These calculated values have been blurred a little, so none is exact.

At the approximate r2SCAN+rVV10 level, the work per unit area to separate the interface into two free surfaces for an orthorhombic As2O5(100)/tetragonal ZnSnAs2(100) stack is about 1.3 J/m^2.
In this work, the reversible work per unit area to separate the interface into two free surfaces for Zr(0001)/B-ended HfB2(0001) (aluminium diboride structure) at the approximate r2SCAN+rVV10 level is about 8.18 J/m^2.
This section concerns R3m ZrCl2(0001) on P41212 TeO2(100), whose work per unit area to separate the interface into two free surfaces in approximate r2SCAN+rVV10 is 0.01 J/m^2.
Result for a tetragonal Nb3B2(100)/face-centered cubic Al(100) stack, approximate r2SCAN+rVV10 level, work per unit area to separate the interface into two free surfaces: 3.7 J/m^2.
What does approximate r2SCAN+rVV10 give for the work per unit area to separate the interface into two free surfaces of Fm-3m Ag(100) on Pa-3 CuS2(100)? 1.76 J/m^2.
Here the work per unit area to separate the interface into two free surfaces for a TiSi2(010) [Fddd]/rhombohedral Ni3Se2(10-11) stack is given by approximate r2SCAN+rVV10 as about 2.12 J/m^2.
The approximate r2SCAN+rVV10 number for the work per unit area to separate the interface into two free surfaces of I4/mmm TiGa3(001) on P6/mmm TaB2(0001) is about 4.47 J/m^2.
In the approximate r2SCAN+rVV10 description of an orthorhombic KO(110)/rhombohedral BaTiO3(11-20) stack, the work per unit area to separate the interface into two free surfaces is about 0.68 J/m^2.
Checked the approximate r2SCAN+rVV10 work per unit area to separate the interface into two free surfaces for a cubic antiperovskite Na3OCl(110)/rhombohedral BaTiO3(11-20) stack and got 0.6 J/m^2.
Q: What is the approximate r2SCAN+rVV10 work per unit area to separate the interface into two free surfaces for Pnma SrH2(001) on C2/c Nb2O5(001)? A: 1.2 J/m^2.
Approximate r2SCAN+rVV10 work per unit area to separate the interface into two free surfaces for I41md NbP(101) on P63/mmc V2AlC(0001): about 4.5 J/m^2.
Turning to a monoclinic Ni3Sn4(100)/orthorhombic Sr2Ge(001) stack (remark: this method failed a lab check: work of separation), the approximate r2SCAN+rVV10 work per unit area to separate the interface into two free surfaces amounts to 1.6 J/m^2.
If approximate r2SCAN+rVV10 is used for an orthorhombic BaZnOS(010)/tetragonal Si3Ge(110) [diamond structure (100)] stack, the resulting work per unit area to separate the interface into two free surfaces is about 0.43 J/m^2.
When Cu(111) on KCl(110) (rock salt structure) (remark: this method failed a lab check: a work of adhesion's change between two substrates) is treated with approximate r2SCAN+rVV10, the reversible work per unit area to separate the interface into two free surfaces is 0.3 J/m^2.
